Surrogate-model predictions for known or invented materials

With ML-DD-r2SCANH with spin-orbit coupling, we obtain for ordered Zn0.25Cd0.75S (space group P-4m2) a DD-r2SCANH minimum direct gap minus fundamental gap of 0.002 eV.

With ML-DD-r2SCANH with spin-orbit coupling, we obtain for Cd2In2Te5 (space group C2) a DD-r2SCANH minimum direct gap minus fundamental gap of 0.000 eV.

With ML-DD-r2SCANH with spin-orbit coupling, we obtain for RbInTiSe4 (space group I-4) a DD-r2SCANH minimum direct gap minus fundamental gap of 0.113 eV.

Calculations on Ga2HfO5 (space group Cc) with ML-DD-r2SCANH with spin-orbit coupling yield a DD-r2SCANH minimum direct gap minus fundamental gap of 0.030 eV.

With ML-DD-r2SCANH with spin-orbit coupling, we obtain for BaCdSn2O6 (space group R3) a DD-r2SCANH minimum direct gap minus fundamental gap of 0.100 eV.

Calculations on CaHfV2O8 (space group P21/m) with ML-DD-r2SCANH with spin-orbit coupling yield a DD-r2SCANH minimum direct gap minus fundamental gap of 0.029 eV.

With ML-DD-r2SCANH with spin-orbit coupling, we obtain for K2AgNbS4 (space group Fddd) a DD-r2SCANH minimum direct gap minus fundamental gap of 0.069 eV.

Calculations on Ag2CdSiSe2O2 (space group C2) with ML-DD-r2SCANH with spin-orbit coupling yield a DD-r2SCANH minimum direct gap minus fundamental gap of 0.220 eV.

With ML-DD-r2SCANH with spin-orbit coupling, we obtain for Ag2CdSiTe2S2 (space group C2) a DD-r2SCANH minimum direct gap minus fundamental gap of 0.043 eV.

Calculations on MgSe (space group P63mc) with ML-DD-r2SCANH with spin-orbit coupling yield a DD-r2SCANH minimum direct gap minus fundamental gap of 0.000 eV.

With ML-DD-r2SCANH with spin-orbit coupling, we obtain for CdZn2O3 (space group Immm) a DD-r2SCANH minimum direct gap minus fundamental gap of 0.770 eV.

With ML-DD-r2SCANH with spin-orbit coupling, we obtain for Ca2V2Te3Pd6O25 (space group Pbcn) a DD-r2SCANH minimum direct gap minus fundamental gap of 0.019 eV.